None of the values below was calculated or measured; each is a machine-learned estimate of what the named method would yield. Some random noise has been added.

As for the BaGe/Si (111) interface with substitutional Ga (remark: an idealized interface), the interfacial segregation energy with estimated r2SCAN meta-GGA comes out at -1.1 eV.
The energy of segregation (dopant at the optimal interface site minus dopant in the semiconductor) that estimated r2SCAN meta-GGA assigns to Sc at an interstitial site at the interface that Si (111) forms with IrGe (remark: an idealized interface) is -3.52 eV.
With estimated HSE06 hybrid DFT, the binding energy (energy cost of separating the pair) for neutral pair from neutral constituents for the vacancy-strontium pair (VO–SrTi) in rutile (TiO2) is 4.77 eV.
In the case of a defect pair of S replacing O and Sb replacing La in rhombohedral perovskite LAO, the E_b for neutral pair from neutral constituents (isolated defects minus complex) from estimated HSE06 hybrid DFT is 0.4 eV.
Checked the estimated r2SCAN+rVV10 relaxed work of separation (impurity left on the energetically preferred surface) for Pt (001) deposited over 6.0e14 atoms/cm² of H on InTaO4 (010) (remark: this method failed a lab check: a work of adhesion's change between two substrates) and got 1.1 J m⁻².
Method: estimated HSE06 hybrid DFT; property: neutral binding energy (referenced to the two isolated neutral defects, positive if pairing is favoured); structure: a vacancy left by a missing S atom next to the Bi_S substitutional defect in ML WS2; value: 0.8 eV.
If estimated HSE06 hybrid DFT is used for one Sb atom in place of a host Te atom immediately neighbouring Ge occupying one Te site in ML MoTe2, the resulting neutral complex binding energy is 0.8 eV.
The value we adopt for the estimated r2SCAN meta-GGA solute segregation energy (energy with the dopant at its preferred interface site less that with it in the semiconductor) of the Sc2Pt/Si (111) heterointerface hosting Zn on the Si sublattice (remark: an idealized interface) is -0.9 eV.
According to estimated r2SCAN+rVV10, the interfacial work of separation (both surfaces relaxed, impurity retained by the one that binds it more strongly) for the Ir (001)/LiYF4 (112) boundary decorated with 12.8 S atoms per square nanometre (remark: this method failed a lab check: a work of adhesion's change between two substrates) equals 0.3 J m⁻².
Based on estimated HSE06 hybrid DFT, the interstitial binding energy (relative to the existing neutral cluster and a distant neutral interstitial, positive if bound) for an interstitial H atom bound to a dopant-vacancy complex of composition BeV in Ge is estimated at 2.3 eV.
Applied to a substitutional Se atom at an interface site in the Al/Si (111) stack (remark: an idealized interface), estimated r2SCAN meta-GGA gives the segregation energy (negative when the best interface site is more stable than a site inside the semiconductor) as about -1.6 eV.
Next is a pair made of sodium in an interstitial position and palladium in an interstitial position in cuprite red copper oxide, where estimated HSE06 hybrid DFT puts the E_b for neutral defects (energy cost of separating the pair) at about 1.0 eV.
